* trigonal Re3Mo2H5N8O2 [P3, No. 143]: ML-r²SCAN+rVV10 bandgap pressure coefficient α_P -20 meV/GPa
* orthorhombic CsBi3P6O20 [C2221, No. 20]: ML-r²SCAN shifted to the HSE06 gap n(0) 1.77
* trigonal CaLaRu2As2 [P-3m1, No. 164]: ML-r2SCAN unscreened Drude plasma frequency ħω_p 3.85 eV
* Sr3In4Al2 [C2/m]: ML-r2SCAN imaginary part of the relative permittivity at 633 nm 27.0
* triclinic ZnInF4 [P1, No. 1]: ML-r2SCAN single-crystal elastic constant C12 57 GPa
* tetragonal Sr2Cu4Ge3Sb [P-4m2, No. 115]: ML-r2SCAN Fermi-level density of states g(E_F) in the presence of SOC 0.370 per eV per atom
* cubic Nd2MgS4 [Fd-3m, No. 227]: ML-r2SCAN energy separation between the two highest valence bands 0.000 eV
* trigonal Tl2Pb2Ru2O7 [P-3m1, No. 164]: ML-r2SCAN hole effective mass along c 2.67 m_0
* trigonal BiVTeO6 [P-31c, No. 163], at 300 kelvin: ML-r2SCAN percentage contribution of four-phonon processes to the scattering of heat-carrying phonons 9.8
* Cr9Ni3As19O4 [Pm]: ML-r2SCAN E 127 GPa
* rhombohedral Ba2H3I [R3, No. 146]: ML-r2SCAN energy separation between the two highest valence bands 0.817 eV
* monoclinic CaCe2Ti4O12 [C2, No. 5]: ML-r²SCAN+U Debye sound velocity v_D 4.55 km/s